Learned estimates of DFT results for real and hypothetical materials (not first-principles results):

K2SrSnSe4 (P2/m) by ML-r2SCAN+SOC → bandgap (r2SCAN, SOC included) 0.49 eV
TlCaScCl6 (P-31c) by ML-r2SCAN+SOC → bandgap (r2SCAN, SOC included) 3.63 eV
RbBaPaO4 (I4mm) by ML-r2SCAN+SOC → bandgap (r2SCAN, SOC included) 3.17 eV
C9H19B10N (P-1) by ML-r2SCAN+SOC → bandgap (r2SCAN, SOC included) 3.99 eV
Rb2AgPO4 (Pmn21) by ML-r2SCAN+SOC → bandgap (r2SCAN, SOC included) 2.61 eV
Na12Al3InSb8 (P1) by ML-r2SCAN+SOC → bandgap (r2SCAN, SOC included) 0.99 eV
Ca3TiAl13SbO27 (P42nm) by ML-r2SCAN+SOC → bandgap (r2SCAN, SOC included) 3.61 eV
CaNi3Sb2P4O20 (C2/c) by ML-r2SCAN+SOC → bandgap (r2SCAN, SOC included) 0.52 eV
Si3AgGeCl4F11 (C2) by ML-r2SCAN+SOC → bandgap (r2SCAN, SOC included) 4.32 eV
C6H6Au2P4Ge (P1) by ML-r2SCAN+SOC → bandgap (r2SCAN, SOC included) 1.62 eV
LaZr2F11 (Ibam) by ML-r2SCAN+SOC → bandgap (r2SCAN, SOC included) 6.79 eV
BaCaO2 (P21/c) by ML-r2SCAN+SOC → bandgap (r2SCAN, SOC included) 3.63 eV
C14H30Cl4Te10 (P-1) by ML-r2SCAN+SOC → bandgap (r2SCAN, SOC included) 1.09 eV
KLiBa2F6 (C2/c) by ML-r2SCAN+SOC → bandgap (r2SCAN, SOC included) 7.49 eV
Sr3Ta4O12F2 (R-3m) by ML-r2SCAN+SOC → bandgap (r2SCAN, SOC included) 3.76 eV
FrInCl2F2 (P4/mmm) by ML-r2SCAN+SOC → bandgap (r2SCAN, SOC included) 3.92 eV
La3Ag3BiTe6Rh (P-1) by ML-r2SCAN+SOC → bandgap (r2SCAN, SOC included) 0.65 eV
C13H22Ga2N2Zn (P-1) by ML-r2SCAN+SOC → bandgap (r2SCAN, SOC included) 3.76 eV
Cs2LaBiAsS7 (P2/m) by ML-r2SCAN+SOC → bandgap (r2SCAN, SOC included) 1.05 eV
LiMoO2(AsO4) (P21/c) by ML-r2SCAN+SOC → bandgap (r2SCAN, SOC included) 3.27 eV
AcAgTe2S8 (I-4) by ML-r2SCAN+SOC → bandgap (r2SCAN, SOC included) 1.21 eV
BaCdSiTe4 (P-3) by ML-r2SCAN+SOC → bandgap (r2SCAN, SOC included) 1.20 eV
GeAs2O7 (P21/c) by ML-r2SCAN+SOC → bandgap (r2SCAN, SOC included) 3.69 eV
Na4ZnSeO6 (C2) by ML-r2SCAN+SOC → bandgap (r2SCAN, SOC included) 2.13 eV
CaHf2SnS6 (Pmc21) by ML-r2SCAN+SOC → bandgap (r2SCAN, SOC included) 1.17 eV
Ba5GeBi2 (Pnma) by ML-r2SCAN+SOC → bandgap (r2SCAN, SOC included) 0.48 eV
Na3(SeO4)F (I4/mcm) by ML-r2SCAN+SOC → bandgap (r2SCAN, SOC included) 4.83 eV
PdP2 (P21/c) by ML-r2SCAN+SOC → bandgap (r2SCAN, SOC included) 0.46 eV
RbCu2NbO4 (Pna21) by ML-r2SCAN+SOC → bandgap (r2SCAN, SOC included) 2.12 eV
C12H8Cl2N2O2 (P21/c) by ML-r2SCAN+SOC → bandgap (r2SCAN, SOC included) 2.79 eV
Rb2CaCl4 (Pbam) by ML-r2SCAN+SOC → bandgap (r2SCAN, SOC included) 5.67 eV
B4H12ClP (P4/nmm) by ML-r2SCAN+SOC → bandgap (r2SCAN, SOC included) 6.12 eV